Sr3In3Al [C2/m], (21-5) surface / ML-r2SCAN / surface energy γ 0.61 J/m²
In0.875Ga0.125As0.625P0.375/Al0.9375Ga0.0625As0.5Sb0.5, strained to InP (001) / ML-HSE06 with spin–orbit coupling (remark: this method failed a lab check) / E_v(In0.875Ga0.125As0.625P0.375) - E_v(Al0.9375Ga0.0625As0.5Sb0.5) -0.09 eV
Ni2Ba3SeO9 [R3m] / ML-r²SCAN+U / E_form -1.85 eV/atom
(NO)F·3HF [Cc] / ML-HSE06 / estimated energy gap 5.28 eV
VSr3N3 [Cmcm], neutral nitrogen vacancy, nitrogen chemical potential at its upper limit / ML-r2SCAN / formation energy E_f 3.48 eV
CdAs2 (cadmium diarsenide) [C2/c], (100) face, from the bulk band edges / ML-r2SCAN / ionization potential (IP) 4.46 eV
SnCs2S4(001) [C2/m], from the bulk band edges / ML-HSE06 / ionization potential (IP) 5.09 eV
amorphous Ge5S14Se37Si44 / ML-r²SCAN+D3 (remark: a learned potential made the glass) / estimated bandgap without tail states 1.96 eV